Properties predicted by machine learning for possibly hypothetical materials (not simulated directly):

1. KPb5GdO12 in C2/m: ML-r²SCAN+rVV10 compression modulus 72 GPa
2. K2Se (110) (Fm-3m)/CaF2 (111) (Fm-3m) heterojunction: ML-r²SCAN+rVV10 with HSE06 band edges valence band offset ΔE_v (positive if lower in CaF2) 4.67 eV
3. Cs3RbGe2Br12 in P1: ML-HSE predicted energy band gap 3.03 eV
4. a-La0.9B0.1O1.5 deposited on Si: ML-r²SCAN with hybrid band edges (remark: a learned potential made the glass; this method failed a lab check) conduction band offset ΔE_c (positive if lower in Si) 1.95 eV